Values estimated by a neural network for materials that may not exist (not first-principles results)

| compound | space group | case | theory | remark | result |
|---|---|---|---|---|---|
| junction between AlxGa1−xAs (x = 0.5625) and InxAl1−xP (x = 0.5), coherently strained to (001)-oriented AlAs0.875Sb0.125 | - | - | ML-HSE06 + spin-orbit coupling | this method failed a lab check | electron barrier from the first layer into the second -0.22 eV |
| β-Ga2O3(001)–Mo3Si interface | - | - | ML-r2SCAN with HSE06 band edges | this method failed a lab check | electron barrier 0.39 eV |
| non-crystalline aluminum tungsten silicon oxide (Al0.49W0.36Si0.15O2.115) | - | - | ML-r²SCAN | a learned potential made the glass | static dielectric constant 7.20 |
| Sr4Bi2O | I4/mmm, #139 | - | ML-r2SCAN and r2SCAN+rVV10 | - | electronic permittivity 8.2 |
| a-ZrO2 with a crystalline Ta3Al overlayer | - | - | ML-r²SCAN | a learned potential made the glass | unrelaxed work of separation 3.55 J/m² |
| SnV3O8 | Cm | - | ML-r2SCAN+U | - | mean electron effective mass 5.4 m_e |
| Mg8Pt23BeS32 | P-42m | - | ML-HSEsol | - | estimated band gap 1.32 eV |
| junction between β-AlGaO3 and β-Al0.25In0.25Ga1.5O3, coherently strained to (001)-oriented β-Al0.5Ga1.5O3 | - | - | an ML model of a dielectric-dependent hybrid + spin-orbit coupling | this method failed a lab check | hole barrier from the first layer into the second -0.16 eV |
| BiInTe2 | R3m, #160 | - | ML-r2SCAN+rVV10 | - | shear modulus 15.7 GPa |
| junction between Si1−xGex (x = 0.21875) and Si0.6875Ge0.1875Sn0.125, coherently strained to (110)-oriented AlAs | - | - | ML-HSE06 + spin-orbit coupling | this method failed a lab check | hole barrier from the first layer into the second -0.13 eV |
| Ni5Ir3B | P63/mcm, #193 | (0001) slab | ML-GGA-PBEsol | - | surface energy 2.23 J/m2 |
| monolayer SnO supported on PtTe2 | - | - | ML-r2SCAN+rVV10 | - | unrelaxed work of separation 0.22 J/m² |